Properties predicted by machine learning for real and hypothetical materials (not calculations).

| compound | space group | system | method | remark | result |
|---|---|---|---|---|---|
| BiInSe3 | R3m | Ca atom occupying an In lattice site (Ca_In), at the allowed chemical potentials that minimize its formation energy | ML-r2SCAN+rVV10 with HSE06 band edges | further charges may be stable | formation energy with Fermi level in mid gap 0.42 eV |
| ZnGa3ON3 | P1 | Pt atom occupying a Ga lattice site (Pt_Ga) | an ML model of the study of a defect (r2SCAN, against HSE06's band edges) | further charges may be stable | defect's formation energy in mid-gap, under the growth that favours it 6.60 eV |